ML estimates for possibly hypothetical materials (not first-principles results):

Cu$_{5}$V$_{2}$O$_{8}$ (space group R3, rhombohedral) by ML-r2SCAN+U => formation energy -1.37 eV per atom
Ho$_{3}$ReO$_{8}$ (space group P2$_{1}$/c, monoclinic) by ML-r2SCAN meta-GGA => formation energy -3.18 eV per atom
YMn7Al6PPt (space group Imm2) by ML-r2SCAN meta-GGA => formation energy -0.48 eV per atom
Cs$_{4}$V$_{3}$PS$_{10}$ (space group P2/c, monoclinic) by ML-r2SCAN+rVV10 => formation energy -1.22 eV per atom
ZrAg2S9Cl12 (space group P-43m) by ML-r2SCAN+rVV10 => formation energy -0.72 eV per atom
NaAg$_{2}$AsO$_{4}$ (space group I$\bar{4}$2m, tetragonal) by ML-r2SCAN meta-GGA => formation energy -1.09 eV per atom
LiTl$_{2}$RuSe$_{2}$ (space group Ibam, orthorhombic) by ML-r2SCAN+rVV10 => formation energy -0.48 eV per atom
BaAg2In10 (space group Fmmm) by ML-r2SCAN meta-GGA => formation energy -0.15 eV per atom
Ca$_{7}$H$_{12}$Cl$_{2}$ (space group P$\bar{6}$, hexagonal) by ML-HSE06+D3 => formation energy -0.95 eV per atom
Zn$_{2}$SiO$_{4}$ (space group Pbam, orthorhombic) by ML-HSE06 hybrid DFT => formation energy -1.98 eV per atom
RuRh$_{6}$Ga (space group P4/mmm, tetragonal) by ML-r2SCAN meta-GGA => formation energy -0.15 eV per atom
Mn7Ni9 (space group I4/mmm) by ML-r2SCAN meta-GGA => formation energy -0.24 eV per atom
YCu$_{2}$Sb$_{2}$O$_{4}$Se$_{2}$ (space group Amm2, orthorhombic) by ML-r2SCAN+rVV10 => formation energy -1.50 eV per atom
MnSn$_{2}$SbO$_{8}$ (space group Cmmm, orthorhombic) by ML-r2SCAN+U => formation energy -1.88 eV per atom
B$_{5}$MoAsN$_{5}$ (space group P1, triclinic) by ML-r2SCAN meta-GGA => formation energy -1.04 eV per atom
Rb$_{2}$Zr$_{2}$TeO$_{7}$ (space group I4/m, tetragonal) by ML-r2SCAN meta-GGA => formation energy -2.56 eV per atom
TlNaNdScS$_{4}$ (space group P2$_{1}$/c, monoclinic) by ML-r2SCAN meta-GGA => formation energy -1.82 eV per atom
Mg$_{8}$IrPd$_{2}$ (space group Immm, orthorhombic) by ML-r2SCAN meta-GGA => formation energy -0.39 eV per atom
NbCrCu$_{2}$B$_{2}$ (space group Amm2, orthorhombic) by ML-DFT (PBEsol) => formation energy -0.34 eV per atom
LiZnP (space group C2/m, monoclinic) by ML-r2SCAN+rVV10 => formation energy -0.61 eV per atom
KSr$_{3}$RuO$_{6}$ (space group R$\bar{3}$c, rhombohedral) by ML-r2SCAN meta-GGA => formation energy -2.37 eV per atom
CaVZn$_{2}$RuC (space group R$\bar{3}$m, rhombohedral) by ML-r2SCAN meta-GGA => formation energy -0.26 eV per atom
ScHfCr$_{4}$ (space group F222, orthorhombic) by ML-r2SCAN meta-GGA => formation energy 0.13 eV per atom
Cs$_{5}$Li$_{15}$Tc$_{4}$O$_{24}$ (space group C2/m, monoclinic) by ML-r2SCAN meta-GGA => formation energy -1.94 eV per atom